Estimated by a model fitted to DFT

[ML-HSE06] polar orthorhombic HfO2, single P atom replacing O and a vacant Hf site side by side (remark: shallow levels aren't counted): charge transition level (-3/-5) below the conduction band minimum = 2.28 eV
[ML-estimated r2SCAN] SiC, interstitially diffusing Mn with charge +1, 4H: migration enthalpy = 2.86 eV